Properties predicted by machine learning for materials that may not exist (not simulated directly).

When the amorphous SiO2/HfO2 interface modified by an oxide layer of 75 at.% Ge and 25 at.% Li on a cation basis is calculated with ML-DFT (r2SCAN) (remark: a learned potential made the glass; this method failed a lab check; the HfO2 is largely crystalline), the threshold shift is -0.387 V.
We ran ML-DFT (r2SCAN) on the amorphous SiO2/HfO2 interface modified by an oxide layer of 75 at.% B and 25 at.% Yb on a cation basis (remark: a learned potential made the glass; this method failed a lab check; the HfO2 is largely crystalline) and found that its threshold shift is -0.160 V.
We ran ML-DFT (r2SCAN) on amorphous SiO2/HfO2 with an oxide layer of 75% Sc and 25% Pb (remark: a learned potential made the glass; this method failed a lab check; the HfO2 is largely crystalline) and found that its threshold shift is -0.342 V.
We ran ML-DFT (r2SCAN) on amorphous SiO2/HfO2 with an oxide layer of 50% Ce and 50% La (remark: a learned potential made the glass; this method failed a lab check; the HfO2 is largely crystalline) and found that its threshold shift is -0.541 V.